Approximate values from a learned model for possibly hypothetical materials (not first-principles results)

When ML WSSe (Se side down)/Fe(110) is calculated with ML-r2SCAN+rVV10 with HSE06 band edges (remark: this method failed a lab check), the n-type barrier height is 0.94 eV.
We ran ML-r2SCAN+rVV10 with HSE06 band edges on monolayer WSi2N4 on Ca2N (remark: this method failed a lab check) and found that its n-type barrier height is 0.20 eV.
We ran ML-r2SCAN+rVV10 with HSE06 band edges on ML PtTe2/Au(100) (remark: this method failed a lab check) and found that its n-type barrier height is 0.79 eV.
We ran ML-r2SCAN+rVV10 with HSE06 band edges on ML WSe2/TiS2 (remark: this method failed a lab check) and found that its n-type barrier height is 1.91 eV.